Predictions of a model fitted to DFT (not calculations)

We ran ML-r²SCAN with HSE06 band edges on an oxygen vacancy defect in rhombohedral CdSnO<sub>3</sub> (R3c) (remark: further charges may be stable) and found that its transition level above valence band (+1/0) is 2.49 eV.